monoclinic Li₃Sc₂(BO₃)₃ [P2₁/c, no. 14]
functional: ML-DFT-r2SCAN
elastic constant (C33): 189 GPa

Ni4SnF8 [C2/m]
functional: ML-r2SCAN+U
elastic constant (C33): 80 GPa

hexagonal Y₂AuIr₃ [P6₃/mmc, no. 194]
functional: ML-DFT-r2SCAN
elastic constant (C33): 314 GPa

tetragonal VIr₂ [I4₁/amd, no. 141]
functional: ML-DFT-r2SCAN
elastic constant (C33): 497 GPa

tetragonal Sc₂ZnNi₃ [P4/mmm, no. 123]
functional: ML-DFT-r2SCAN
elastic constant (C33): 170 GPa

orthorhombic Te₂SeO₇ [Pmn2₁, no. 31]
functional: ML-r2SCAN+rVV10
elastic constant (C33): 59 GPa

rhombohedral Hf₄Nb₃Cu [R3̄m, no. 166]
functional: ML-DFT-r2SCAN
elastic constant (C33): 190 GPa

rhombohedral Cr₈Sb₇PSe₂₂ [R3m, no. 160]
functional: ML-r2SCAN+rVV10
elastic constant (C33): 68 GPa

rhombohedral Ca₃Er₄O₉ [R32, no. 155]
functional: ML-DFT-r2SCAN
elastic constant (C33): 253 GPa

hexagonal YAg₂BiS₃O [P6₃mc, no. 186]
functional: ML-DFT-r2SCAN
elastic constant (C33): 96 GPa

hexagonal WPdAs [P6̄2m, no. 189]
functional: ML-DFT-r2SCAN
elastic constant (C33): 265 GPa

Ba4MgSnSb6 [Pnma]
functional: ML-r2SCAN+rVV10
elastic constant (C33): 60 GPa

rhombohedral MgTi₄GaAl₂ [R3̄m, no. 166]
functional: ML-DFT-r2SCAN
elastic constant (C33): 225 GPa

monoclinic NbCoIrPt [Cm, no. 8]
functional: ML-DFT-r2SCAN
elastic constant (C33): 433 GPa

rhombohedral K₁₆Cd₄Cl₃F₂₁ [R3̄c, no. 167]
functional: ML-r2SCAN+rVV10
elastic constant (C33): 62 GPa

rhombohedral Cs₄CaAs₂P₂S₃ [R3̄m, no. 166]
functional: ML-r2SCAN+rVV10
elastic constant (C33): 45 GPa

hexagonal TiIrGa [P6₃/mmc, no. 194]
functional: ML-DFT-r2SCAN
elastic constant (C33): 273 GPa

tetragonal SrLaS₂F [P4/nmm, no. 129]
functional: ML-DFT-r2SCAN
elastic constant (C33): 83 GPa

rhombohedral Y₂Mn₃Al [R3̄m, no. 166]
functional: ML-DFT-r2SCAN
elastic constant (C33): 135 GPa

hexagonal SrPt₂Ge [P6₂22, no. 180]
functional: ML-DFT-r2SCAN
elastic constant (C33): 160 GPa

orthorhombic HfPdGa₂ [Cmcm, no. 63]
functional: ML-DFT-r2SCAN
elastic constant (C33): 214 GPa

rhombohedral Zr₂Mg₃Zn [R3̄m, no. 166]
functional: ML-DFT-r2SCAN
elastic constant (C33): 144 GPa

orthorhombic SmY₄Zn₂In₅W₁₂ [I2₁2₁2₁, no. 24]
functional: ML-DFT-r2SCAN
elastic constant (C33): 235 GPa

triclinic BiHfTaTe₆ [P1̄, no. 2]
functional: ML-DFT-r2SCAN
elastic constant (C33): 52 GPa

Ga2AsN [I-42d]
functional: ML-DFT-r2SCAN
elastic constant (C33): 186 GPa

La2Pt4ZnGe3 [P-4m2]
functional: ML-DFT-r2SCAN
elastic constant (C33): 172 GPa

CaBi2TiO6 [P21]
functional: ML-r2SCAN+U and HSE06
elastic constant (C33): 89 GPa

tetragonal Zn₄Mg₃Pd [P4/mmm, no. 123]
functional: ML-DFT-r2SCAN
elastic constant (C33): 81 GPa

rhombohedral ScNb(BO₃)₂ [R3̄, no. 148]
functional: ML-DFT-r2SCAN
elastic constant (C33): 214 GPa

tetragonal Mg₄HfIn₅ [P4/mmm, no. 123]
functional: ML-DFT-r2SCAN
elastic constant (C33): 82 GPa

triclinic Si₁₆H₈Cl₂Cu₂N₄O₂ [P1̄, no. 2]
functional: ML-r2SCAN+rVV10
elastic constant (C33): 45 GPa

monoclinic GaHf₂TaO₈ [Pm, no. 6]
functional: ML-r2SCAN+rVV10
elastic constant (C33): 344 GPa